| crystal | functional | remark | result |
|---|---|---|---|
| KNbO3/PbTi0.5Ge0.5O3 on AgNbO3(001) | an ML model of a dielectric-dependent hybrid+SOC | this method failed a lab check | ΔEv (KNbO3 relative to PbTi0.5Ge0.5O3) -1.0 eV |
| CaxPb1−xHfO3 (x = 0.5)/BaxCa1−xZrO3 (x = 0.5), (001) orientation, at the in-plane lattice constant of PrScO3 | an ML model of a dielectric-dependent hybrid+SOC | this method failed a lab check | ΔEv (Ca0.5Pb0.5HfO3 relative to Ba0.5Ca0.5ZrO3) 1.5 eV |
| β-Al0.75In0.5Ga0.75O3/β-(AlxGa1−x)2O3 (x = 0.125), (010) orientation, at the in-plane lattice constant of β-AlIn0.25Ga0.75O3 | an ML model of a dielectric-dependent hybrid+SOC | this method failed a lab check | ΔEv (β-Al0.75In0.5Ga0.75O3 relative to β-Al0.25Ga1.75O3) 0.0 eV |
| BiAl0.75Sc0.25O3/LaAl0.5Sc0.5O3 on LaAlO3(001) | an ML model of a dielectric-dependent hybrid+SOC | this method failed a lab check | ΔEv (BiAl0.75Sc0.25O3 relative to LaAl0.5Sc0.5O3) 1.1 eV |
| lead metagermanate/lanthanum gallate, (001) orientation, at the in-plane lattice constant of NdScO3 | an ML model of a dielectric-dependent hybrid+SOC | this method failed a lab check | ΔEv (PbGeO3 relative to LaGaO3) 0.9 eV |
| β-(AlxGa1−x)2O3 (x = 0.125)/β-Al1.25In0.25Ga0.5O3, (001) orientation, at the in-plane lattice constant of β-Al0.75In0.5Ga0.75O3 | an ML model of a dielectric-dependent hybrid+SOC | this method failed a lab check | ΔEv (β-Al0.25Ga1.75O3 relative to β-Al1.25In0.25Ga0.5O3) 0.3 eV |
| β-(AlxGa1−x)2O3 (x = 0.75)/β-AlInxGa1−xO3 (x = 0.25), (010) orientation, at the in-plane lattice constant of β-Al0.25Ga1.75O3 | an ML model of a dielectric-dependent hybrid+SOC | this method failed a lab check | ΔEv (β-Al1.5Ga0.5O3 relative to β-AlIn0.25Ga0.75O3) 0.0 eV |
| KxAg1−xTaO3 (x = 0.5)/lanthanum aluminate, (001) orientation, at the in-plane lattice constant of LSAT | an ML model of a dielectric-dependent hybrid+SOC | this method failed a lab check | ΔEv (K0.5Ag0.5TaO3 relative to LaAlO3) 0.4 eV |
| lanthanum scandate/lead zirconate, (001) orientation, at the in-plane lattice constant of KTa0.25Nb0.75O3 | an ML model of a dielectric-dependent hybrid+SOC | this method failed a lab check | ΔEv (LaScO3 relative to PbZrO3) -0.8 eV |
| β-Ga2O3/β-(InxGa1−x)2O3 (x = 0.25), (001) orientation, at the in-plane lattice constant of β-Ga2O3 | an ML model of a dielectric-dependent hybrid+SOC | this method failed a lab check | ΔEv (β-Ga2O3 relative to β-In0.5Ga1.5O3) -0.1 eV |
| β-In2O3/β-Al1.5Ga0.5O3 on β-Al0.75Ga1.25O3(010) | an ML model of a dielectric-dependent hybrid+SOC | this method failed a lab check | ΔEv (β-In2O3 relative to β-Al1.5Ga0.5O3) 0.4 eV |
| sodium antimonate/calcium hafnate, (001) orientation, at the in-plane lattice constant of LSAT | an ML model of a dielectric-dependent hybrid+SOC | this method failed a lab check | ΔEv (NaSbO3 relative to CaHfO3) -0.7 eV |
| BaHfxGe1−xO3 (x = 0.5)/barium titanate, (001) orientation, at the in-plane lattice constant of AgTaO3 | an ML model of a dielectric-dependent hybrid+SOC | this method failed a lab check | ΔEv (BaHf0.5Ge0.5O3 relative to BaTiO3) -0.6 eV |
| SrZrxGe1−xO3 (x = 0.25)/SrxPb1−xTiO3 (x = 0.5), (001) orientation, at the in-plane lattice constant of SrSnO3 | an ML model of a dielectric-dependent hybrid+SOC | this method failed a lab check | ΔEv (SrZr0.25Ge0.75O3 relative to Sr0.5Pb0.5TiO3) -0.8 eV |
| K0.5Na0.5TaO3/Ba0.5Sr0.5Zr0.75Hf0.25O3 on LaScO3(001) | an ML model of a dielectric-dependent hybrid+SOC | this method failed a lab check | ΔEv (K0.5Na0.5TaO3 relative to Ba0.5Sr0.5Zr0.75Hf0.25O3) 0.4 eV |
| β-AlGaO3/β-(AlxGa1−x)2O3 (x = 0.75), (−201) orientation, at the in-plane lattice constant of β-Al0.5Ga1.5O3 | an ML model of a dielectric-dependent hybrid+SOC | this method failed a lab check | ΔEv (β-AlGaO3 relative to β-Al1.5Ga0.5O3) 0.2 eV |
| β-Al1.25In0.25Ga0.5O3/β-Al1.25In0.5Ga0.25O3, (010) orientation, at the in-plane lattice constant of β-Ga2O3 | an ML model of a dielectric-dependent hybrid+SOC | this method failed a lab check | ΔEv (β-Al1.25In0.25Ga0.5O3 relative to β-Al1.25In0.5Ga0.25O3) 0.0 eV |
| β-Al1.25In0.25Ga0.5O3/β-AlIn0.25Ga0.75O3 on β-Al0.25In0.25Ga1.5O3(010) | an ML model of a dielectric-dependent hybrid+SOC | this method failed a lab check | ΔEv (β-Al1.25In0.25Ga0.5O3 relative to β-AlIn0.25Ga0.75O3) -0.1 eV |
| PbTixGe1−xO3 (x = 0.25)/lead titanate, (001) orientation, at the in-plane lattice constant of PbSnO3 | an ML model of a dielectric-dependent hybrid+SOC | this method failed a lab check | ΔEv (PbTi0.25Ge0.75O3 relative to PbTiO3) -0.2 eV |
| barium titanate/Y0.5Bi0.5Al0.25Lu0.75O3, (001) orientation, at the in-plane lattice constant of KNbO3 | an ML model of a dielectric-dependent hybrid+SOC | this method failed a lab check | ΔEv (BaTiO3 relative to Y0.5Bi0.5Al0.25Lu0.75O3) -1.0 eV |
| β-AlInxGa1−xO3 (x = 0.25)/β-Al1.5In0.25Ga0.25O3, (001) orientation, at the in-plane lattice constant of β-Ga2O3 | an ML model of a dielectric-dependent hybrid+SOC | this method failed a lab check | ΔEv (β-AlIn0.25Ga0.75O3 relative to β-Al1.5In0.25Ga0.25O3) 0.2 eV |
| β-(AlxGa1−x)2O3 (x = 0.375)/β-AlGaO3, (−201) orientation, at the in-plane lattice constant of β-Al1.25In0.5Ga0.25O3 | an ML model of a dielectric-dependent hybrid+SOC | this method failed a lab check | ΔEv (β-Al0.75Ga1.25O3 relative to β-AlGaO3) 0.1 eV |
| LaAlxSc1−xO3 (x = 0.75)/KxAg1−xNbO3 (x = 0.5), (001) orientation, at the in-plane lattice constant of SrTiO3 | an ML model of a dielectric-dependent hybrid+SOC | this method failed a lab check | ΔEv (LaAl0.75Sc0.25O3 relative to K0.5Ag0.5NbO3) -0.6 eV |
| sodium niobate/SrHfxSn1−xO3 (x = 0.25), (001) orientation, at the in-plane lattice constant of LSAT | an ML model of a dielectric-dependent hybrid+SOC | this method failed a lab check | ΔEv (NaNbO3 relative to SrHf0.25Sn0.75O3) 0.5 eV |